ML estimates (not simulated directly).

ML-DFT-HSE06 gives the (1 0 0) facet of PaCoPb (F-43m) (from the bulk band edges) an ionisation energy of 4.15 eV. ML-DFT-HSE06 gives the (1 0 1) facet of MgFeMoO4 (Imma) (from the bulk band edges) an ionisation energy of 3.73 eV. ML-DFT-r2SCAN gives the (1 0 1) facet of ScGa7Se20 (Cm) (from the bulk band edges) an ionisation energy of 5.51 eV. ML-DFT-r2SCAN gives the (0 1 0) facet of BeAl4Te7 (C2) (from the bulk band edges) an ionisation energy of 5.50 eV.